Learned estimates of DFT results for real and hypothetical materials (not first-principles results).

When a-Hf0.9Y0.1O1.95 on a Si substrate is calculated with ML-r²SCAN with hybrid band edges (remark: a learned potential made the glass; this method failed a lab check), the conduction-band offset (insulator minus the semiconductor) is 1.55 eV.
We ran ML-r²SCAN with hybrid band edges on amorphous Er0.6Ga0.4O1.5 on 4H-SiC (remark: a learned potential made the glass; this method failed a lab check; 4f levels left out) and found that its conduction-band offset (insulator minus the semiconductor) is -0.21 eV.
When a-Nb0.8Hf0.2O2.06N0.23 on a 3C-SiC substrate is calculated with ML-r²SCAN with hybrid band edges (remark: a learned potential made the glass; this method failed a lab check), the conduction-band offset (insulator minus the semiconductor) is 0.62 eV.
When a-Si0.7Sr0.3O1.24N0.31 on a GaN substrate is calculated with ML-r²SCAN with hybrid band edges (remark: a learned potential made the glass; this method failed a lab check), the conduction-band offset (insulator minus the semiconductor) is 2.79 eV.
We ran ML-r²SCAN with hybrid band edges on a-Si0.6Ca0.4O0.97N0.42 on a SiGe substrate (remark: a learned potential made the glass; this method failed a lab check) and found that its conduction-band offset (insulator minus the semiconductor) is 2.49 eV.
We ran ML-r²SCAN with hybrid band edges on a-Ca0.8Si0.2O1.2 on a GaN substrate (remark: a learned potential made the glass; this method failed a lab check) and found that its conduction-band offset (insulator minus the semiconductor) is 1.74 eV.
We ran ML-r²SCAN with hybrid band edges on a-Ga0.9Hf0.1O1.13N0.28 on a SiGe substrate (remark: a learned potential made the glass; this method failed a lab check) and found that its conduction-band offset (insulator minus the semiconductor) is -0.08 eV.
When a-Lu0.8Ho0.2O1.5 on a 3C-SiC substrate is calculated with ML-r²SCAN with hybrid band edges (remark: a learned potential made the glass; this method failed a lab check; 4f levels left out), the conduction-band offset (insulator minus the semiconductor) is 2.73 eV.
When a-Lu0.9Al0.1O1.5 on a 3C-SiC substrate is calculated with ML-r²SCAN with hybrid band edges (remark: a learned potential made the glass; this method failed a lab check), the conduction-band offset (insulator minus the semiconductor) is 2.80 eV.
When a-TaNdO4 on a 4H-SiC substrate is calculated with ML-r²SCAN with hybrid band edges (remark: a learned potential made the glass; this method failed a lab check; 4f levels left out), the conduction-band offset (insulator minus the semiconductor) is 0.34 eV.
When a-AlO1.09N0.27 on a Si3Ge substrate is calculated with ML-r²SCAN with hybrid band edges (remark: a learned potential made the glass; this method failed a lab check), the conduction-band offset (insulator minus the semiconductor) is 1.59 eV.
We ran ML-r²SCAN with hybrid band edges on amorphous Sc0.8Zr0.2O1.37N0.15 on InAs (remark: a learned potential made the glass; this method failed a lab check) and found that its conduction-band offset (insulator minus the semiconductor) is 3.03 eV.